ML estimates for known or invented materials (not simulated directly):

Calculations on the CdZnTe<sub>2</sub> (110)–MoNi<sub>3</sub> interface with ML-DFT (r2SCAN) yield an areal energy density of the interface of 1.19 J/m2.
With ML-r2SCAN+rVV10, we obtain for the rhombohedral bismuth telluride (0001)/orthorhombic lanthanum yttrium oxide (100) interface (remark: this method failed a lab check) a work of separation (WoS) of 0.36 J/m2.
Calculations on bismuth (0001) on molybdenum dioxide (010) with ML-r2SCAN+rVV10 (remark: this method failed a lab check) yield an interfacial cleavage energy of 0.37 J/m2.
With ML-DFT (r2SCAN), we obtain for Al3W on amorphous SiO2 (remark: a learned potential made the glass; this method failed a lab check) a WF_eff of 4.00 eV.
Calculations on Ni and Zn on each other's sites in La3Ni7Zn2 (R-3m) (charge: 0) with ML-DFT (r2SCAN) yield an energy required to interchange two atoms on nearby lattice sites of 0.37 eV.
With ML-DFT (r2SCAN), we obtain for amorphous zirconia covered by Pd<sub>3</sub>Be, with 7 O/nm² at the interface (remark: a learned potential made the glass) an unrelaxed W<sub>ad</sub> of 3.44 J/m2.
Calculations on monolayer WSi2N4 on Ag(100) with ML-r2SCAN+rVV10 yield a work per unit area to rigidly separate the interface of 0.43 J/m2.
With ML-DFT (r2SCAN), we obtain for PdSrMo<sub>2</sub> (I4/mmm, #139) an estimated E<sub>gap</sub> of 0.00 eV.